Surrogate-model predictions

With estimated r2SCAN+rVV10, we obtain for C2/c NdNbO$_4$ (010) with a Fm$\bar{3}$m NaH (100) overlayer a work of separation W$_{sep}$ of 0.6 J m-2.

Calculations on P6$_3$/mmc AuSn (10$\bar{1}$1) with an I4/mcm Zr$_2$Ni (110) overlayer with estimated r2SCAN+rVV10 yield a work of separation W$_{sep}$ of 3.3 J m-2.